Within ML-hybrid DFT (HSE06), monoclinic AgGe3S8F48 in C2/m is found to have an estimated bandgap of 1.79 eV.
Within ML-G0W0 with spin-orbit coupling, hexagonal GeMoSe2S2 in P-6m2 is found to have an estimated bandgap of 1.00 eV.
triclinic C21H13N3O2 in P-1 was studied in ML-hybrid DFT (HSE06), where its estimated bandgap equals 2.70 eV.
orthorhombic Ti21Zn2Ba4 in Ama2 was studied in ML-hybrid DFT (HSE06), where its estimated bandgap equals 0.00 eV.
tetragonal Nb3GaMg2 in I-4m2 was studied in ML-hybrid DFT (HSE06), where its estimated bandgap equals 0.00 eV.
orthorhombic InCdAgSe3 in C2221 was studied in ML-DD-RSH-CAM with spin-orbit coupling, where its estimated bandgap equals 1.42 eV.
Cs2CrW2TeO12 in C2/m was studied in ML-hybrid DFT (HSE06), where its estimated bandgap equals 2.52 eV.
Within ML-hybrid DFT (HSE06), monoclinic SnCu6Pb5O18 in C2/m is found to have an estimated bandgap of 0.92 eV.
Within ML-hybrid DFT (HSE06), monoclinic BeLa2O4 in P21/c is found to have an estimated bandgap of 5.66 eV.
K3Na15Si2C18O40 in P-1 was studied in ML-hybrid DFT (HSE06), where its estimated bandgap equals 5.15 eV.
Within ML-hybrid DFT (HSE06), triclinic C12H14N2O2 in P-1 is found to have an estimated bandgap of 4.15 eV.
monoclinic Ag7Cu4TlTe12O48 in Cm was studied in ML-hybrid DFT (HSE06), where its estimated bandgap equals 0.93 eV.
CuMgScS3 in Pc was studied in ML-hybrid DFT (HSE06), where its estimated bandgap equals 2.11 eV.
monoclinic AuCs3F6 in P21/c was studied in ML-hybrid DFT (HSE06), where its estimated bandgap equals 3.95 eV.
monoclinic CaMoP2O8 in C2/m was studied in ML-hybrid DFT (HSE06), where its estimated bandgap equals 2.00 eV.
HfCoB8As7P2 in F-43m was studied in ML-hybrid DFT (HSE06), where its estimated bandgap equals 0.91 eV.
monoclinic C6H8N2O2 in P21/c was studied in ML-hybrid DFT (HSE06), where its estimated bandgap equals 4.02 eV.
Within ML-hybrid DFT (HSE06), tetragonal Ni5GaTmB3C in P-4 (remark: 4f levels left out) is found to have an estimated bandgap of 0.00 eV.
Cu2CdSnS4 in I-42m was studied in ML-hybrid DFT (HSE06), where its estimated bandgap equals 1.10 eV.
Within ML-hybrid DFT (HSE06), tetragonal YRaCs2PoBr5 in I-42d is found to have an estimated bandgap of 3.30 eV.
cubic VTaTiO7 in P213 was studied in ML-hybrid DFT (HSE06), where its estimated bandgap equals 3.91 eV.
Within ML-hybrid DFT (HSE06), monoclinic GaInZnTe3Se in P21 is found to have an estimated bandgap of 1.78 eV.
tetragonal OsLi2RbO4 in I41/a was studied in ML-hybrid DFT (HSE06), where its estimated bandgap equals 2.23 eV.
monoclinic Cu2Ba2CsF11 in Cm was studied in ML-hybrid DFT (HSE06), where its estimated bandgap equals 3.09 eV.